Rough figures, taken from calculations and perturbed at random

approximate HSE06 gives the nearest-neighbour configuration of the F-on-O substitution and a single Be vacancy in wurtzite BeO (space group P63mc) a location of ε(+1/0) above the valence band edge of 0.69 eV.

approximate HSE06 gives carbon at a boron site in h-BN (space group P63/mmc) a thermodynamic charge transition level (0/-1) from the valence band of 5.27 eV.

approximate HSE06 predicts that a nearest-neighbor pair of a gallium vacancy and aluminum in place of one gallium atom in beta-Ga2O3 (space group C2/m) (remark: Al_Ga–v_Ga(+1) can rearrange into a lower defect; Al_Ga–v_Ga can rearrange into a lower defect) has a ε(+1/0) referenced to the valence band edge of 0.7 eV.

approximate HSE06 gives the C-on-O substitution and Si occupying one Hf site side by side in HfO2 (space group Pca21) a location of ε(+4/+2) above the valence band edge of 3.46 eV.

approximate HSE06 gives a missing Al atom in sapphire (Al2O3) (remark: v_Al(+3) can rearrange into a lower defect; the host may rearrange around v_Al(+3); v_Al(+2) can rearrange into a lower defect; the host may rearrange around v_Al(+2); v_Al can rearrange into a lower defect) a thermodynamic charge transition level (+3/+2) from the valence band of -0.14 eV.

approximate HSE06 gives the Mg_Hf-N_O complex in Hf0.5Zr0.5O2 in hafnia's polar orthorhombic form, with Hf and Zr in alternate (001) planes a transition level above valence band (-1/-3) of 2.43 eV.

approximate HSE06 gives a vacant oxygen site in hexagonal La2O3 a position of the +1/0 level above the VBM of 3.85 eV.

approximate HSE06 gives the Cd_Ga-V_Ga pair in wurtzite GaN (remark: Cd_Ga–v_Ga(0) can rearrange into a lower defect; the host may rearrange around Cd_Ga–v_Ga(0); Cd_Ga–v_Ga can rearrange into a lower defect) a transition level above valence band (0/-2) of 1.9 eV.

approximate HSE06 gives a missing carbon atom in 4H-SiC (space group P63mc) a ε(0/-1) referenced to the valence band edge of 2.31 eV.

approximate HSE06 predicts that the In_Si-V_Si pair in diamond cubic Si (space group Fd-3m) has a ε(0/-1) referenced to the valence band edge of 0.38 eV.